According to an ML model of a dielectric-dependent hybrid+SOC, β-Al0.25In0.25Ga1.5O3/β-Al0.75In0.5Ga0.75O3 on β-Al1.25In0.25Ga0.5O3(001) (remark: this method failed a lab check) has a barrier height for electrons going from β-Al0.25In0.25Ga1.5O3 to β-Al0.75In0.5Ga0.75O3 of 0.0 eV.

According to an ML model of a dielectric-dependent hybrid+SOC, the interface of β-(AlxIn1−x)2O3 (x = 0.75) with β-Al0.75In0.5Ga0.75O3 (substrate: β-Al0.25In0.25Ga1.5O3(010)) (remark: this method failed a lab check) has a barrier height for electrons going from β-Al1.5In0.5O3 to β-Al0.75In0.5Ga0.75O3 of -0.8 eV.

At the ML model of a dielectric-dependent hybrid+SOC level, the interface of CaZrO3 with BaxPb1−xHfO3 (x = 0.5) (substrate: GdScO3(001)) (remark: this method failed a lab check) shows a barrier height for electrons going from CaZrO3 to Ba0.5Pb0.5HfO3 of -1.4 eV.

At the ML model of a dielectric-dependent hybrid+SOC level, the interface of SrxCa1−xTiO3 (x = 0.5) with BiAlxSc1−xO3 (x = 0.25) (substrate: Ba0.5Pb0.5SnO3(001)) (remark: this method failed a lab check) shows a barrier height for electrons going from Sr0.5Ca0.5TiO3 to BiAl0.25Sc0.75O3 of 0.5 eV.